# Predictions of a model fitted to DFT for materials that may not exist

ML-r2SCAN shifted to the HSE06 gap run on sodium nickel vanadium selenide Na₃NiV₂Se₆ [C2/m] finished: refractive index at long wavelengths = 3.2